triclinic Ni3Pt7 in P-1 by ML-r2SCAN → elastic shear modulus 79 GPa
trigonal MgAl2C2 in P-3m1 by ML-PBEsol → elastic shear modulus 100 GPa
triclinic CoC2O4·4H2O in P-1 by ML-r2SCAN+U → elastic shear modulus 13.3 GPa
Rb6Si2O7 in P6122 by ML-r2SCAN+rVV10 → elastic shear modulus 19.5 GPa
Ca2HF6 in P-1 by ML-r2SCAN → elastic shear modulus 29.6 GPa
monoclinic BaIr2O5 in C2/c by ML-r2SCAN+U → elastic shear modulus 52 GPa
monoclinic ordered Cs1.5Li0.5Ag4Te3 in P21/c by ML-r2SCAN+rVV10 → elastic shear modulus 12.2 GPa
triclinic C14H14Cl4O4 in P-1 by ML-r2SCAN+rVV10 → elastic shear modulus 6.0 GPa
cubic ScPtGe in F-43m by ML-r2SCAN → elastic shear modulus 33.2 GPa
rhombohedral Mg7Zr7Co13Ir7Rh10 in R-3m by ML-r2SCAN → elastic shear modulus 80 GPa
orthorhombic Sn4AlLa in Pmc21 by ML-r2SCAN → elastic shear modulus 28.9 GPa
rhombohedral Sc6TiO6 in R-3m by ML-r2SCAN → elastic shear modulus 88 GPa